At the ML-r2SCAN level, the strontium calcium mercury oxide SrCaHg2O4 (space group R-3m) shows a mean linear CTE at 300 K of 9 ×10⁻⁶ K⁻¹.

At the ML-r2SCAN level, a neutral vacancy on the nitrogen sublattice (VN) in magnesium hafnium nitride MgHf5N6 (space group C2/m) (N-rich growth conditions) shows an E_f of 4.0 eV.

According to ML-r2SCAN, quasi-harmonic to first order, the cadmium vanadium oxide Cd3V2O8 (space group Cmce) has a direction-averaged linear expansion coefficient α_L(300 K) computed with the r2SCAN functional of 8 ×10⁻⁶ K⁻¹.

At the ML-r2SCAN and HSE06 level, Gd8Hf7GeO28 (space group P1) shows an electronic part of the relative permittivity (ε_el) of 4.0.

At the ML-r2SCAN+rVV10 level, DyTiO3Cl (space group C2/m) shows a bulk modulus B of 109 GPa.

At the ML-r2SCAN+rVV10 level, amorphous Ge29Sb4Si8Te59 (remark: a learned potential made the glass) shows an elastic modulus of 23 GPa.

At the ML-r2SCAN level, SrLaAlSiO6 (space group C2) shows a predicted VBM–CBM gap of 4.8 eV.

At the ML-r2SCAN+rVV10 level, Ga4As3P (space group P-43m) (remark: without LO-TO splitting) shows a maximum zone-center phonon frequency (no LO-TO splitting) of 338 cm⁻¹.

According to ML-r2SCAN+rVV10, CaMgSnS4 (space group Pmc21) has a predicted VBM–CBM gap of 1.2 eV.

At the ML-r2SCAN+rVV10 with HSE06 band edges level, the hexagonal Si3N4(10-10)/tetragonal Tb2O2Te(101) heterointerface (remark: 4f levels left out) shows a valence band discontinuity ΔE_v (positive if higher in Si3N4) of -1.6 eV.

According to ML-r2SCAN, the calcium tin oxide Ca2SnO4 (space group P-62m) has a bulk modulus B of 126 GPa.

At the ML-r2SCAN level, BaSF (space group Cmce) (temperature: 300) shows a κ_L (avg., isotopically pure, 300 K, r2SCAN-BTE) of 2.5 W/m-K.

According to ML-HSE06, Se vacancy in MgCaSe2 (space group P31c) (remark: further charges may be stable) has a trap level E_t − E_v (0/−) of 3.5 eV.

According to ML-r2SCAN+rVV10, 2L-Ta2MoS6 (remark: this method failed a lab check) has a work of separation of 0.37 J m⁻².

According to ML-r2SCAN with HSE06 band edges, lithium substituting for magnesium (LiMg) in SrMgP3O2N5 (space group P21/c) (remark: further charges may be stable) has a trap level E_t − E_v (0/−) of 1.0 eV.

According to ML-HSE06, a niobium interstitial (Nb_i) in lead niobium oxide PbNb2O6 (space group C2/m) (remark: further charges may be stable) has a trap level E_t − E_v (+/0) of 3.2 eV.

According to ML-r2SCAN with HSE06 band edges, chlorine substituting for oxygen (ClO) in LuYO2(O2) (space group Cm) (remark: further charges may be stable) has a trap level E_t − E_v (0/−) of 2.6 eV.

According to ML-r2SCAN+rVV10, C2H10AlB5N2O10 (space group Pc) has a heat of formation of -1.6 eV atom⁻¹.

According to ML-BEEF-vdW, on RPBE's structures, the (001) facet of yttrium platinum gold germanide Y2Pt3AuGe4 (space group P-4m2) has a ΔE_CO* (BEEF-vdW) of -0.9 eV.

According to ML-r2SCAN with HSE06's shift, amorphous Si0.64Zn0.21Y0.12La0.03O1.715 (remark: a learned potential made the glass; this method failed a lab check) has a predicted Tauc band gap of 5.7 eV.

According to ML-HSE06, zirconium substituting for yttrium (ZrY) in YSeF (space group P21/m) (remark: further charges may be stable) has a trap level E_t − E_v (0/−) of 2.8 eV.

According to ML-r2SCAN+rVV10, the nickel rhodium selenide Ni5RhSe8 (space group Cm) has a bulk modulus B of 88 GPa.

According to ML-r2SCAN, the (01-11) facet of scandium cadmium germanide Sc2Cd16Ge (space group R3m) has a surface energy γ of 0.7 J m⁻².

According to an ML model of the study of a defect (r2SCAN+rVV10, against HSE06's band edges), an interstitial hydrogen atom (H_i) in Cu2BeSiTe4 (space group Pmn21) (remark: further charges may be stable) has a defect formation energy for a midgap Fermi level, minimized over the allowed atomic chemical potentials of 1.4 eV.

At the ML-r2SCAN+rVV10 with HSE06 band edges level, gallium substituting for germanium (GaGe) in GeSe (space group Pnma) (remark: further charges may be stable) shows a trap level E_t − E_v (+/0) of 0.3 eV.

According to ML-r2SCAN+rVV10, Zr(0001) on a Si2N2O(110) substrate (remark: this method failed a lab check) has a work of separation of 2.9 J m⁻².

At the ML-r2SCAN+rVV10 with HSE06 band edges level, Ba on Rb's site in RbIn5Se8 (space group P-42m) (remark: further charges may be stable) shows a trap level E_t − E_v (+/0) of 1.7 eV.

According to ML-r2SCAN+U, GeW2O8 (space group Pnma) has an electronic part of the relative permittivity (ε_el) of 4.4.

According to ML-r2SCAN, the magnesium manganese nitride MgMnN2 (space group P21/c) (300 K) has a lattice contribution to thermal conductivity in the isotopically pure limit of 17 W/m-K.

According to ML-DD-RSH-CAM, oxygen substituting for fluorine (OF) in scandium fluoride ScF3 (space group P63/m) (remark: further charges may be stable) has a trap level E_t − E_v (+/0) of 4.5 eV.

According to ML-r2SCAN+rVV10, ML GaSe in contact with Ta(110) has an unrelaxed interfacial cleavage energy of 4.2 J m⁻².

At the ML-r2SCAN+rVV10 level, NaSc2AlTe2S3 (space group P21/c) shows a κ_L (avg., isotopically pure, 300 K, r2SCAN-BTE) of 1.7 W/m-K.